Surrogate-model predictions

Compound & Symmetry & System & Method & Remark & Result \\
\hline
B4 zinc monoxide & - & Zn vacancy adjacent to a Ta-on-Zn substitution & ML-predicted HSE06 & - & binding energy Eb for EF at midgap (energy released on pairing) 3.2 eV \\
diamond cubic Si & Fd-3m & Mo on Si's site next to N on Si's site & ML-HSE06 & shallow levels aren't counted & (+/0) thermodynamic transition level above the valence band edge 1.03 eV \\
diamond-cubic Ge & Fd-3m & interstitial Co next to interstitial vanadium (V, which isn't a vacancy) & ML-HSE06 & - & binding energy Eb for EF at the VBM (energy released on pairing) -0.14 eV \\
cuprite red copper oxide & - & P-on-O substitution adjacent to a Na-on-Cu substitution & surrogate HSE06 & shallow levels aren't counted & (2+/+) thermodynamic transition level above the valence band edge 0.19 eV \\
monoclinic hafnium(IV) oxide & - & Si-on-Hf substitution adjacent to a Br-on-O substitution & estimated HSE06 & - & binding energy Eb for EF at the CBM (energy released on pairing) 0.83 eV \\
monoclinic ZrO2 & P21/c & interstitial N next to interstitial O & ML-HSE06 & shallow levels aren't counted & (+/0) thermodynamic transition level above the valence band edge 2.28 eV \\
4H-carborundum & - & Si interstitial adjacent to a Ga-on-Si substitution & ML-estimated HSE06 & - & binding energy Eb for Ga_Si^- + Si_i^+ ⇌ (Ga_Si–Si_i)^0 (energy released on pairing) 0.83 eV \\
Al2O3 & C2/m & Fe migration by the interstitial mechanism, θ-phase, charge +2 & ML-r2SCAN & - & migration barrier 0.69 eV \\
wurtzite gallium mononitride & - & W-on-Ga substitution adjacent to a Ba-on-Ga substitution & estimated HSE06 & - & binding energy Eb for Ba_Ga^- + W_Ga^+ ⇌ (Ba_Ga–W_Ga)^0 (energy released on pairing) 0.7 eV \\
zinc blende ZnSe & F-43m & Lu-on-Zn substitution adjacent to a Ga-on-Zn substitution & ML-predicted HSE06 & - & binding energy Eb for Ga_Zn^+ + Lu_Zn^+ ⇌ (Ga_Zn–Lu_Zn)^2+ (energy released on pairing) -0.23 eV \\
wurtzite BeO & P63mc & Be on O's site next to Re on Be's site & ML-estimated HSE06 & - & binding energy Eb for neutral pair from neutral constituents (energy released on pairing) 6.2 eV \\
hexagonal lanthanum sesquioxide & - & Zn-on-La substitution adjacent to an Al-on-La substitution & ML-HSE06 & shallow levels aren't counted & (−/3−) thermodynamic transition level above the valence band edge 4.8 eV \\
beta-Ga2O3 & C2/m & interstitial Ga next to interstitial Na & estimated HSE06 & - & binding energy Eb for Ga_i^+ + Na_i^+ ⇌ (Ga_i–Na_i)^2+ (energy released on pairing) -0.18 eV \\
tungstenite (tungsten(IV) sulfide) & P6_3/mmc & interstitial Li atom adjacent to an O-on-S substitution & ML-estimated HSE06 & - & binding energy Eb for neutral pair from neutral constituents (energy released on pairing) 0.06 eV \\
molybdenite (moly disulfide) & P6_3/mmc & Sr-on-Mo substitution adjacent to a Br-on-S substitution & surrogate HSE06 & - & binding energy Eb for Br_S^+ + Sr_Mo^0 ⇌ (Br_S–Sr_Mo)^+ (energy released on pairing) 0.55 eV \\
α-quartz silicon(IV) oxide & - & Ba_i diffusion, q = +2 & ML-HSE06 & - & migration barrier 0.4 eV \\